ML-r2SCAN+rVV10 gives a (11-20) slab of Mn4ZnTe5 (space group #160) an E_vac − E_VBM of 5.53 eV.

ML-r2SCAN+D4 predicts that a (0001) slab of In2Te3 (space group #163) has an E_vac − E_VBM of 5.69 eV.

ML-r²SCAN predicts that the (210) surface of CaF2 (space group P42/mnm) has an E_vac − E_VBM of 8.20 eV.

ML-r2SCAN+rVV10 gives a (100) slab of LiGePo2 (space group #2) an E_vac − E_VBM of 4.40 eV.

ML-r²SCAN predicts that a (211) slab of In2Ti2O7 (space group #227) has an E_vac − E_VBM of 6.64 eV.

ML-r2SCAN+rVV10 predicts that a (10-1) slab of Y5(PO3)2(OH)8·2H2O (space group #12) has an E_vac − E_VBM of 4.10 eV.

ML-r2SCAN+rVV10 gives a (001) slab of Cs2LiScAs2 (space group #115) an E_vac − E_VBM of 1.46 eV.

ML-r²SCAN gives a (100) slab of AgScS2 (space group #92) an E_vac − E_VBM of 5.98 eV.

ML-r2SCAN+rVV10 gives a (01-12) slab of BeSnF6 (space group #148) an E_vac − E_VBM of 10.27 eV.

ML-r2SCAN+rVV10 gives a (10-14) slab of Ba2AsI (space group #166) an E_vac − E_VBM of 3.47 eV.

ML-r2SCAN+rVV10 gives a (110) slab of FrK4H5 (space group #12) an E_vac − E_VBM of 3.65 eV.

ML-r2SCAN+rVV10 gives the (130) surface of CsH2I (space group Pmmn) an E_vac − E_VBM of 5.78 eV.